# Values estimated by a neural network for real and hypothetical materials

According to ML-DFT-r2SCAN, triclinic BaCoNiMoP3 (P1) has a maximum plasma frequency of 2.21 eV.